Machine-learning estimates for possibly hypothetical materials:

ML-r2SCAN+rVV10 run on melt-quenched amorphous Ge28Sn25S25Te22 (remark: a learned potential made the glass) finished: formation energy = -0.13 eV per atom
ML-r2SCAN+rVV10 run on melt-quenched amorphous 41La2O3–33Ta2O5–26Sc2O3 (mol%) (remark: a learned potential made the glass) finished: formation energy = -3.57 eV per atom